Neural-network predictions for materials that may not exist (not simulated directly).

[ML-r²SCAN+rVV10] Cu2MnWTe5 (P-421m): predicted band gap = 0.5 eV
[ML-HSE06] Bi2O2Te (I4/mmm): electronic permittivity = 13
[ML-r²SCAN+rVV10] 1L SnS contacted by TiN (110): unrelaxed work of separation = 3.3 J/m²
[ML-r²SCAN+rVV10] glassy Al0.52Si0.28B0.2O1.64 (remark: a learned potential made the glass): density = 2.6 g/cm³
[ML-r²SCAN+rVV10] Mg2Rh2Se5 bilayer (remark: this method failed a lab check): work of separation = 0.34 J/m²
[ML-r²SCAN+rVV10] orthorhombic BaSiO3 (001) with a tetragonal ZrAl3 (001) overlayer, fit 2 (remark: this method failed a lab check): work of separation = 0.8 J/m²
[ML-r2SCAN] Mn2TiN3 (P-3m1): plasma frequency = 3.2 eV
[ML-r2SCAN] amorphous Si76Zr24 oxynitride with 35% N (remark: a learned potential made the glass): static dielectric constant = 9
[ML-r2SCAN] Ni3Au2 (R32): resistivity at 300 K = 8 μΩ cm
[ML-r2SCAN] glassy Si0.53La0.24Al0.23O1.77 (remark: a learned potential made the glass): predicted gap with tail states = 4.4 eV
[ML-r²SCAN+rVV10] Fe (110) on RuO2 (110) (rutile structure) (remark: this method failed a lab check): work of separation = 3.3 J/m²
[ML-r²SCAN with HSE06 band edges] MgS (Fm-3m), Al on the Mg site, defect formation energy minimized over growth conditions (remark: further charges may be stable): formation energy with Fermi level in mid gap = 0.1 eV
[ML-HSE06] Ag2Li(NH2)3 (P42/m): electronic permittivity = 3.4
[ML-r2SCAN] Ca12Be2Sn7Te14Pb (P21), (101) slab, from the bulk band edges: ionization potential = 4.1 eV
[ML-r²SCAN+rVV10] AgIrF2 (R-3m): predicted band gap = 0.0 eV
[ML-r2SCAN] La8ScAl8Cu3Sn2 (P-3m1) (remark: without LO-TO splitting): highest zone-center phonon frequency = 297 cm⁻¹